Estimates for ideal, clean interfaces

According to ML-predicted r2SCAN+rVV10, hexagonal TaB$_{2}$(10-12) deposited on rhombohedral RbLuO$_{2}$(10-14) (remark: this method failed a lab check: work of separation) has a work of separation of 1.19 J/m².